Estimated by a model fitted to DFT

4H-SiC, carbon-site aluminum next to interstitial chromium (Al_C–Crᵢ) / estimated HSE06 / binding energy (positive if they attract) (Fermi level at the conduction band's bottom) 0.37 eV